A fitted model's guesses for possibly hypothetical materials (not calculations):

## Sn5SeS4 [C2/m]
ML-r²SCAN+rVV10 results
estimated bandgap energy: 0.00 eV

## Cd2Rh2La [I4/mmm]
ML-r²SCAN results
compression modulus: 97 GPa

## orthorhombic Y3Ge5(011)/tetragonal CuGaS2(110) interface, coincidence cell 2
ML-r²SCAN+rVV10 results
remark: this method failed a lab check
work per unit area to separate the interface into two free surfaces: 1.06 J m⁻²

## RbLiHgGeTe4 [I-4], (101) surface
ML-r²SCAN results
surface energy σ: 0.22 J m⁻²

## ZrTe2S6 [Fdd2], Te-site vacancy
ML-r²SCAN+rVV10 with HSE06 band edges results
remark: further charges may be stable
(0/-1) level relative to the valence band maximum: 0.93 eV

## Si2W3O13 [P1]
ML-r²SCAN results
shear modulus of elasticity: 50 GPa

## InPtCa4 [C2/c], (100) facet
ML-RPBE results
DFT (RPBE) adsorption energy for O*: -2.26 eV

## CuNaF4 [P321]
ML-r²SCAN results
remark: without LO-TO splitting
maximum zone-center phonon frequency (no LO-TO splitting): 589 cm⁻¹

## NdRb3P2S8 [P21]
ML-r²SCAN+rVV10 results
remark: without LO-TO splitting
maximum zone-center phonon frequency (no LO-TO splitting): 610 cm⁻¹

## Pm-3m SrZrO3(110) on F-43m AlSb(110)
ML-r²SCAN+rVV10 results
remark: this method failed a lab check
work per unit area to separate the interface into two free surfaces: 1.46 J m⁻²

## VZr5N5 [C2/m], (201) facet
ML-r²SCAN results
WF: 2.73 eV

## W2Eu2O7 [Fd-3m], O vacancy migration, ion charge: -2, path: the easiest
ML-r²SCAN on a learned potential's paths results
migration barrier Em: 1.07 eV

## cubic RbI(100) on top of half-Heusler LiZnN(110), coincidence cell 2
ML-r²SCAN+rVV10 with HSE06 band edges results
VBO (RbI − LiZnN): -2.30 eV

## β-Al0.75In0.5Ga0.75O3/β-Al1.5In0.25Ga0.25O3 heterojunction, (010) orientation, at the in-plane lattice constant of β-Al1.5Ga0.5O3
an ML model of a dielectric-dependent hybrid with spin–orbit coupling results
remark: this method failed a lab check
CBO (β-Al1.5In0.25Ga0.25O3 − β-Al0.75In0.5Ga0.75O3): 1.17 eV

## a-As4Sb7S89 (at.%)
ML-r²SCAN+D3 results
remark: a learned potential made the glass
estimated band gap (tail states excluded): 2.09 eV

## MgAg2SiSe3S [Cm], N substitutional on S
ML-HSE06 results
remark: further charges may be stable
(0/-1) level relative to the valence band maximum: 0.24 eV

## InAgZr [F-43m], (100) facet, from the bulk band edges
ML-HSE06 results
valence band maximum below the vacuum level: 4.40 eV

## Y2N2S [P-3m1], (01-12) facet, from the bulk band edges
ML-r²SCAN results
valence band maximum below the vacuum level: 3.60 eV

## TaSr2N3 [C2/c]
ML-r²SCAN results
hole eff. mass: 2.50 m0

## Re3Pt on top of amorphous HfSiO4
ML-r²SCAN results
remark: a learned potential made the glass; this method failed a lab check
eWF: 4.68 eV

## hexagonal LaBr3(10-10) on top of rhombohedral RbLaO2(10-14), coincidence cell 3
ML-r²SCAN+rVV10 with HSE06 band edges results
VBO (LaBr3 − RbLaO2): -2.37 eV

## In2CdGeO4 [Pmn21]
ML-r²SCAN+rVV10 results
compression modulus: 51.8 GPa

## PdK3La4 [Pmm2], (001) facet
ML-RPBE results
DFT (RPBE) adsorption energy for S*: -2.87 eV

## NbAgBaSe4 [P21/m]
ML-HSE06 results
estimated bandgap energy: 2.11 eV